Estimates, from a fitted model

For each compound: ML-estimated Debye temperature [K]; ML-estimated mean atomic volume [Å³]; ML-estimated thermal conductivity [W m⁻¹ K⁻¹]
YbSbAg4 is 170 20.4 12.5
CaCu2P2 is 360 15.92 18.6
Nb0.79Se0.21 is 330 17.71 6.9
LaAl4CoSi2 is 470 17.68 20.2
N7Si3 is 1200 8.51 96
AuGeTe is 190 23.5 9.9
CsSi2As2 is 220 28.9 2.74
Pb2Os2Si7 is 320 17.64 10.7
KCu is 150 33.4 41.9
Zr5Ge2.74Ru0.26 is 350 19.48 10.3
Pb0.8Sn0.2Se0.7Te0.3 is 180 29.9 0.95
NdNi2Sn2C is 290 17.04 15.4
In0.8Ni0.08Co0.92P is 360 15.25 9.4
ScAlRh2 is 440 14.69 68
ordered In0.25Ga0.75 (P6_3/mmc) is 180 20.9 53
WMo2 is 420 15.62 137
Zr6Al4Ni13 is 350 14.16 9.8
Dy3Au4Sb13 is 200 25.8 3.79
TbP5 is 370 20.2 4.53
Re3Ge6.68Ga0.32 is 430 15.53 11.9
Ti5AlSb2 is 350 17.95 7.7
Mo4Re2Bi8 is 170 23.4 1.70
Mn2NbGa is 400 14.65 14.6
Sr3P6Pt2S22 is 230 23.7 1.32